{"compound": "monoclinic BaGeTe₂", "space_group": "P2₁/c, No. 14", "method": "ML-r²SCAN+rVV10", "hole mass [m₀]": 0.90}